| Formula | Space group | System | Method | Result |
|---|---|---|---|---|
| Ba6Ta2WO13 | I41cd | at 300 K | ML-DFT (r2SCAN) | percentage share of four-phonon interactions in the scattering of heat-conducting phonons 8 |
| Dy3MnNbTl2Fe2 | Cm, monoclinic | - | ML-DFT (r2SCAN) | ε″ (interband, 0.75 eV) 40 |
| intermetallic SrLa2Ag10Au7 | P1, triclinic | - | ML-DFT (r2SCAN) | avg. Im ε_inter for λ from 800 to 2500 nm 48 |
| Cs6MgHgH5I3 | Cm, monoclinic | - | ML-r2SCAN+rVV10 shifted to the HSE06 gap | predicted blueshift of the absorption onset from the bandgap 0.06 eV |
| V8CoCu4NiO26 | C2/c | - | ML-r2SCAN+U | predicted volume deformation potential of the minimum direct band gap 1.5 eV |
| Co4Ru4Si (cobalt ruthenium silicide) | I4/mmm, tetragonal | - | ML-DFT (r2SCAN) | maximum local magnetic moment 1.9 μ_B |
| NdBa4B (neodymium barium boride) | Fmmm, orthorhombic | - | ML-DFT (r2SCAN) | αs (opaque sample) 47 % |
| intermetallic Ca5Pt5Zn2 | C2/m, monoclinic | - | ML-DFT (r2SCAN) | avg. Im ε_inter for λ from 800 to 2500 nm 32 |
| Cu2CInS4 | C2/m, monoclinic | - | ML-DFT (r2SCAN) | transverse elastic wave velocity vt 2.5 km s⁻¹ |
| Ga8Al24SbP31 | R3m, rhombohedral | - | ML-r2SCANh | net spin moment 0.00 μB/atom |
| intermetallic Sr2InGa2 | C2/m, monoclinic | - | ML-DFT (r2SCAN) | spectral width of the hyperbolic regime 0.00 eV |
| La6TiRu2N9 (lanthanum titanium ruthenium nitride) | P4_2/nnm, tetragonal | - | ML-DFT (r2SCAN) | bulk/shear modulus ratio 2.1 |